# Machine-learning estimates for known or invented materials

ML-r2SCAN run on La2AgPt6Au3 (space group P4/mmm) finished: ε_2^inter(1 eV) = 30.9
ML-r²SCAN shifted to the HSE06 gap with spin–orbit coupling run on Ca3Sn2Ge3Br16 (space group R-3m) finished: ideal solar cell efficiency η (thickness L = 0.5 μm, direct absorption) = 7.0 %